Machine-learning estimates, not calculations

Q: What does ML-r²SCAN+rVV10 give for ZrSi2(010)/SiC(110) [F-43m] (remark: this method failed a lab check: work of separation)?
A: The work of separation is 2.94 J/m².

Task: estimate the ML-r²SCAN+rVV10 result for Im-3m Ta(111) on Cmcm HfTe5(010).
Answer: work of separation 2.14 J/m²

Q: What does ML-r²SCAN+rVV10 give for WSi2(101)/CuScS2(11-20) (remark: this method failed a lab check: work of separation)?
A: The work of separation is 1.39 J/m².

Task: estimate the ML-r²SCAN+rVV10 result for P4/mmm TiAlN2(001) [rock salt (100)] on C2/m CuNbO3(110) (remark: this method failed a lab check: work of separation).
Answer: work of separation 1.83 J/m²

Task: estimate the ML-r²SCAN+rVV10 result for Cmmm Nb5B6(010) on P63/mmc Ti2GaC(10-10).
Answer: work of separation 4.13 J/m²

Q: What does ML-r²SCAN+rVV10 give for Ir(001) bonded to rock salt-type KBr(001) (remark: this method failed a lab check: a work of adhesion's change between two substrates)?
A: The work of separation is 0.58 J/m².

Task: estimate the ML-r²SCAN+rVV10 result for TiN(001) bonded to CuAl2-type Mo2B(101) (remark: this method has passed no lab check, and failed one on pairs that react).
Answer: work of separation 2.6 J/m²

Q: What does ML-r²SCAN+rVV10 give for Li(110)/Ta2N(10-10)?
A: The work of separation is 2.47 J/m².

Task: estimate the ML-r²SCAN+rVV10 result for CoAl(110) bonded to C49-type HfSi2(111) (remark: this method has passed no lab check, and failed one on pairs that react).
Answer: work of separation 3.18 J/m²

Q: What does ML-r²SCAN+rVV10 give for Cr3C2(001)/Ca3WO6(10-1) (remark: this method failed a lab check: work of separation)?
A: The work of separation is 1.98 J/m².

Q: What does ML-r²SCAN+rVV10 give for ScNi2(111)/hexagonal BN(0001) (remark: this method failed a lab check: work of separation)?
A: The work of separation is 1.02 J/m².

Task: estimate the ML-r²SCAN+rVV10 result for CdSnAs2(100)/TlSe(211).
Answer: work of separation 0.56 J/m²

Q: What does ML-r²SCAN+rVV10 give for ScB12(100)/PtGe(001)?
A: The work of separation is 2.35 J/m².

Q: What does ML-r²SCAN+rVV10 give for YPt3(100)/Ta3S2(010)?
A: The work of separation is 1.44 J/m².

Q: What does ML-r²SCAN+rVV10 give for Li(110)/hexagonal C(0001)?
A: The work of separation is 0.81 J/m².

Q: What does ML-r²SCAN+rVV10 give for CoPt(001)/Cu3Al(001)?
A: The work of separation is 3.97 J/m².

Task: estimate the ML-r²SCAN+rVV10 result for trigonal SiO2(10-10)/CaGe2O5(10-1).
Answer: work of separation 2.65 J/m²

Task: estimate the ML-r²SCAN+rVV10 result for BaMgF4(010)/LaYO3(100).
Answer: work of separation 1 J/m²

Task: estimate the ML-r²SCAN+rVV10 result for C2/m Y2Si2O7(110) on Fm-3m CaS(100).
Answer: work of separation 0.86 J/m²

Q: What does ML-r²SCAN+rVV10 give for CaNb2O4(011)/ScAlN2(110) [wurtzite (10-10)]?
A: The work of separation is 2.35 J/m².

Task: estimate the ML-r²SCAN+rVV10 result for LaZn(110)/SiO2(110) [I-42d] (remark: this method failed a lab check: work of separation).
Answer: work of separation 2.34 J/m²

Q: What does ML-r²SCAN+rVV10 give for P63/mmc Zn(0001) on P63/mmc Tm(0001)?
A: The work of separation is 2.57 J/m².

Task: estimate the ML-r²SCAN+rVV10 result for Gd2BiO2(001)/TaB(111).
Answer: work of separation 2.71 J/m²

Task: estimate the ML-r²SCAN+rVV10 result for BaCu2O2(100)/YPO4(110).
Answer: work of separation 0.85 J/m²